Task: estimate the ML-r²SCAN+rVV10 result for KTi3Cr5AgTe14 [R3, No. 146].
Answer: cohesive energy 3.6 eV/atom

Task: estimate the ML-r²SCAN result for La3Co3Mg [C2/m].
Answer: estimated band gap with spin-orbit coupling 0.0 eV

Task: estimate the ML-r²SCAN result for Ca$_{2}$Al$_{4}$In$_{3}$Sn [I4/mmm].
Answer: longitudinal sound speed 4.0 km/s

Task: estimate the ML-r²SCAN+rVV10 with HSE06 band edges result for substitutional vanadium on the W site in WS$_{2}$ [R3m] (remark: further charges may be stable).
Answer: transition level below conduction band (0/-1) 1.5 eV

Task: estimate the ML-r²SCAN result for TiWMn$_{2}$ [R32].
Answer: hydrostatic bulk modulus 235 GPa

Task: estimate the ML-r²SCAN result for FeNi$_{6}$Zn [P4/mmm].
Answer: Debye temperature 489 K

Task: estimate the ML-r²SCAN result for a neutral O vacancy in HgRu4O10 [C2/m].
Answer: change of the net moment by a vacancy 0.03 μB

Task: estimate the ML-r²SCAN+rVV10 result for a (110)-oriented surface of Al$_{2}$SbP [I$\bar{4}$2d].
Answer: estimated gap at face 1.2 eV